Output of a DFT surrogate for known or invented materials (not first-principles results).

When an O-for-S substitution in thorium disulphide in No. 227 (growth conditions most conducive to defect formation) is calculated with ML-r2SCAN with HSE06 band edges (remark: further charges may be stable), the midgap formation energy is 1.0 eV.
When Li2GeSeS2 in No. 9 is calculated with ML-r2SCAN, the predicted bandgap is 2.6 eV.